{"compound": "orthorhombic RuP2(101)/cubic NaCl(100), fit 2", "method": "ML-r²SCAN+rVV10", "remark": "this method failed a lab check", "work of separation [J/m²]": 0.39}
{"compound": "tetragonal LiZrON", "space_group": "P4/mmm, No. 123", "method": "ML-r²SCAN", "shear modulus [GPa]": 139}
{"compound": "orthorhombic Ni7ZnO8", "space_group": "Pmmm, No. 47", "system": "temperature: 300", "method": "ML-r²SCAN", "mean lattice thermal conductivity with one isotope of each element at 300 K by the Boltzmann equation in r2SCAN [W/(m K)]": 24.5}
{"compound": "Sc3Mn2As6", "space_group": "I4/mmm", "method": "ML-GGA-PBEsol", "bulk modulus [GPa]": 96}
{"compound": "orthorhombic ZrCr3Si2Ge2PbO18", "space_group": "P222, No. 16", "method": "ML-HSE06", "electronic permittivity": 4.81}
{"compound": "A15 W(100)/cubic InP(100), fit 2", "method": "ML-r²SCAN+rVV10", "remark": "this method failed a lab check", "work of separation [J/m²]": 3.87}
{"compound": "monoclinic Ca4La7Zr4ScSe24", "space_group": "C2/m, No. 12", "method": "ML-r²SCAN+rVV10", "estimated band gap [eV]": 1.37}
{"compound": "amorphous Al49B17Ti18Si16 oxide", "method": "ML-r²SCAN+rVV10", "remark": "a learned potential made the glass", "formation energy [eV/atom]": -3.05}
{"compound": "orthorhombic ordered ZnSe0.25S0.75", "space_group": "Pmm2, No. 25", "system": "(001) slab, from the bulk band edges", "method": "ML-HSE06", "ionization potential [eV]": 6.25}
{"compound": "Zn0.625Cd0.375Te/InAs on GaSb(110)", "method": "ML-HSE06 + spin-orbit coupling", "remark": "this method failed a lab check", "hole barrier from the first layer into the second [eV]": 0.01}
{"compound": "RhTe2/single-layer InSe", "method": "ML-r²SCAN+rVV10 with HSE06 band edges", "remark": "this method failed a lab check", "electron barrier [eV]": 0.86}
{"compound": "amorphous HfO2 covered by largely disordered NiW, with 2 interfacial O atoms per nm²", "method": "ML-r²SCAN", "remark": "a learned potential made the glass; this method failed a lab check", "effective work function [eV]": 4.31}